# Learned estimates of DFT results for materials that may not exist (not calculations)

formula  space group  method  static permittivity
cubic cadmium fluoride  Fm3̄m  ML-PBE0  8.6
triclinic La₈LuY₅Al₂O₂₄  P1̄  ML-r2SCAN  24.3
cubic Tl₃NbSe₄  I4̄3m  ML-HSEsol  19.0
orthorhombic K₃NdAs₂S₈  Pbca  ML-r2SCAN and r2SCAN+rVV10  8.8
orthorhombic CdAsP  I2₁2₁2₁  ML-r2SCAN  15.2
monoclinic Sr₂FeF₇  P2₁/c  ML-r2SCAN+U and HSE06  9.5
Ca8Nb7SbO24(O2)4  P1  ML-HSE06  14.1
monoclinic HfZrSe₂S₄  Pm  ML-r2SCAN and r2SCAN+rVV10  10.9
cubic Fe₃Lu₂Si₃Te₁₂  Ia3̄d  ML-r2SCAN+U, with HSE06's ε∞  15.6
tetragonal K₂NbO₃F  I4mm  ML-r2SCAN+U and HSE06  22.6
trigonal Ca₂ZnO₃  P3̄m1  ML-r2SCAN0  21.2
Rb3In12Sb11P4  I41/amd  ML-r2SCAN and r2SCAN+rVV10  17.8
orthorhombic Mn₃Bi₂O₄I₄  Cmce  ML-r2SCAN+U+rVV10 and HSE06  15.5
hexagonal Ca₃VO₂F₈  P6₃  ML-r2SCAN+U and HSE06  8.6
orthorhombic HfTeS₄  Pca2₁  ML-r2SCAN+D4  31.1
Fr6Ca3WO9  P21/c  ML-r2SCAN  16.2